Learned estimates of DFT results for known or invented materials.

[ML-r2SCAN+rVV10] (011) Sr2ZnTe3 surface (Cmc2_1): γ_surf = 0.45 J/m^2
[ML-r2SCAN] amorphous Mg43H21N36 at 2.489 g/cm³ (remark: a learned potential made the glass): static relative permittivity = 10.5
[ML-r2SCAN+rVV10, averaged at 300 K] Sr(ClO4)2 (P-3): mean hole effective mass mh* = 8.7 m₀
[ML-r2SCAN] NiGeS (Pca2_1) (remark: without LO-TO splitting): maximum zone-center phonon frequency (no LO-TO splitting) = 363 1/cm
[ML-r2SCAN+rVV10] R-3m KErS2(10-14) on Pnna GeAsSe(001) (remark: this method failed a lab check): interface separation energy = 0.33 J/m^2
[ML-r2SCAN] Mo8VNb2 (P1): ΔHf = -0.06 eV/atom
[ML-r2SCAN+rVV10] GeTeS glass (atomic ratio Ge:Te:S = 63:28:9) (remark: a learned potential made the glass): modulus of elasticity = 43.0 GPa
[ML-r2SCAN] NbIr3 in contact with AlGaN2 (10-10): interfacial energy σ = 2.39 J/m^2
[ML-r2SCAN] magnesium dititanate (P-1): B0 = 151 GPa
[ML-r2SCAN+rVV10] amorphous Zr68La27Ge5 oxynitride with 46% N (remark: a learned potential made the glass): modulus of elasticity = 117 GPa
[ML-r2SCAN+rVV10] strontium triarsenide (Pm-3m) (remark: without LO-TO splitting): maximum zone-center phonon frequency (no LO-TO splitting) = 181 1/cm
[ML-r2SCAN+rVV10] K2FrYAs2 (C2/m): electron effective mass m* = 0.32 m₀
[ML-r2SCAN] Nb–Hf–O glass (19.3 at.% Nb, 10.8 at.% Hf and 69.9 at.% O) (remark: a learned potential made the glass): static relative permittivity = 20.5
[ML-r2SCAN] U3O8(OH)2 (P-1): ΔHf = -2.81 eV/atom
[ML-r2SCAN+rVV10 with HSE06 band edges] cubic LiCl (100) on top of orthorhombic KAs (001): ΔEv (LiCl relative to KAs) = -5.24 eV
[ML-r2SCAN] W7Pd9NbTaMg2 (C2/c): B0 = 222 GPa
[ML-r2SCAN] PaLi5O5 (C2/m): optical dielectric constant = 3.32
[ML-HSE06 with spin–orbit coupling] Ga0.3125In0.6875As/Ga0.1875In0.8125P heterojunction grown on Al0.6875Ga0.3125Sb(001) (remark: this method failed a lab check): ΔEc (In0.8125Ga0.1875P relative to In0.6875Ga0.3125As) = 0.46 eV
[ML-r2SCAN] Ir3NpLi2O12 (R-3m): plasma frequency ωp = 1.70 eV
[ML-r2SCAN+rVV10] (001) AuRbPSe2S surface (C2/m): ionisation energy = 4.67 eV
[ML-r2SCAN with hybrid band edges] a-Tb0.6La0.4O1.5/Si stack (remark: a learned potential made the glass; this method failed a lab check; 4f levels left out): electron tunneling barrier = 1.65 eV
[ML-r2SCAN+rVV10] orthorhombic BaTiO3 (100) on monoclinic Sc2Si2O7 (010) (remark: this method failed a lab check): interface separation energy = 1.93 J/m^2
[ML-HSE06] (001) TiPbO4 surface (I4_1/a), from the bulk band edges: ionisation energy = 8.34 eV
[ML-HSE06] BaLaAgS3 (C2/m), C on S's site (remark: further charges may be stable): E(0/1-) - E_VBM = 1.10 eV
[ML-r2SCAN+U] Bi3YO6 (C2), interchange of one Bi atom and one Y atom, charge: 0: formation energy of a close antisite pair = 0.41 eV
[ML-r2SCAN] LuNdB2O6 (P312): εs = 12.2
[ML-r2SCAN+rVV10] Pu2LaCs3S6 (C2/m): mh* = 9.4 m₀
[ML-r2SCAN+U] NiGd2SrO5 (Immm): predicted VBM–CBM gap = 2.57 eV
[ML-r2SCAN+rVV10] SNp2Br6 (P-31m): mh* = 14.4 m₀
[an ML model of the study of adsorption in HSE06 (starting from r2SCAN's structures)] (100) In2BaO4 surface (Fd-3m): E_ads of H2O (HSE06) = -0.86 eV
[ML-HSE06] Mo6BaO12 (R-3): predicted VBM–CBM gap = 2.09 eV
[ML-r2SCAN] BaDyY2Sc3Te10 (P1): modulus of rigidity (G) = 19.1 GPa